Surrogate-model predictions

ML-r2SCAN+rVV10 predicts that I41md NbP(001) on P42/mnm CrO2(101) has a work of interfacial separation of 3.64 J/m^2. ML-r2SCAN+rVV10 predicts that a PtTe(0001)/AuSn(10-10) stack has a work of interfacial separation of 0.72 J/m^2. ML-r2SCAN+rVV10 predicts that a BaNiF₆(11-20)/LuNbO₄(110) stack has a work of interfacial separation of 0.86 J/m^2. ML-r2SCAN+rVV10 gives P63/mmc MnSb(10-10) on Fm-3m Co2FeAl(110) a work of interfacial separation of 2.86 J/m^2.